Formula; Method; Remark; Threshold-voltage change (ΔV_TH) [V]
amorphous SiO2/HfO2 with an oxide layer of 75% Li and 25% B; ML-r2SCAN meta-GGA; "a learned potential made the glass; this method failed a lab check; the HfO2 is largely crystalline"; -0.806
stack with a mixed oxide of ytterbium (75%) and strontium (25%) between amorphous SiO2 and amorphous HfO2; ML-r2SCAN meta-GGA; "a learned potential made the glass; this method failed a lab check; the HfO2 is largely crystalline"; -0.528
amorphous SiO2/HfO2 with an oxide layer of 75% Na and 25% B; ML-r2SCAN meta-GGA; "a learned potential made the glass; this method failed a lab check; the HfO2 is largely crystalline"; -1.374
stack with a mixed oxide of silver (75%) and technetium (25%) between amorphous SiO2 and amorphous HfO2; ML-r2SCAN meta-GGA; "a learned potential made the glass; this method failed a lab check; the HfO2 is largely crystalline"; -0.767
a-SiO2/(Bi,La)O_x/a-HfO2 (interlayer with Bi:La = 50:50 and 3.6×10¹⁴ cations cm⁻²); ML-r2SCAN meta-GGA; "a learned potential made the glass; this method failed a lab check; the HfO2 is largely crystalline"; -0.713
amorphous SiO2/HfO2 gate stack with YbO_x dipole layer; ML-r2SCAN meta-GGA; "a learned potential made the glass; this method failed a lab check; the HfO2 is largely crystalline"; -0.253
amorphous SiO2/HfO2 gate stack with GaO_x dipole layer; ML-r2SCAN meta-GGA; "a learned potential made the glass; this method failed a lab check; the HfO2 is largely crystalline"; 0.134
amorphous SiO2/HfO2 with an oxide layer of 75% Sn and 25% Ti; ML-r2SCAN meta-GGA; "a learned potential made the glass; this method failed a lab check; the HfO2 is largely crystalline"; -0.071
stack with a mixed oxide of actinium (50%) and strontium (50%) between amorphous SiO2 and amorphous HfO2; ML-r2SCAN meta-GGA; "a learned potential made the glass; this method failed a lab check; the HfO2 is largely crystalline"; -0.920
stack with a mixed oxide of barium (75%) and lanthanum (25%) between amorphous SiO2 and amorphous HfO2; ML-r2SCAN meta-GGA; "a learned potential made the glass; this method failed a lab check; the HfO2 is largely crystalline"; -1.213
stack with a mixed oxide of aluminum (50%) and lanthanum (50%) between amorphous SiO2 and amorphous HfO2; ML-r2SCAN meta-GGA; "a learned potential made the glass; this method failed a lab check; the HfO2 is largely crystalline"; -0.351
amorphous SiO2/HfO2 with an oxide layer of 50% Ba and 50% Tm; ML-r2SCAN meta-GGA; "a learned potential made the glass; this method failed a lab check; the HfO2 is largely crystalline"; -0.888
stack with a mixed oxide of barium (75%) and germanium (25%) between amorphous SiO2 and amorphous HfO2; ML-r2SCAN meta-GGA; "a learned potential made the glass; this method failed a lab check; the HfO2 is largely crystalline"; -1.127
stack with a mixed oxide of lutetium (75%) and magnesium (25%) between amorphous SiO2 and amorphous HfO2; ML-r2SCAN meta-GGA; "a learned potential made the glass; this method failed a lab check; the HfO2 is largely crystalline"; -0.264
stack with a mixed oxide of dysprosium (50%) and germanium (50%) between amorphous SiO2 and amorphous HfO2; ML-r2SCAN meta-GGA; "a learned potential made the glass; this method failed a lab check; the HfO2 is largely crystalline"; -0.199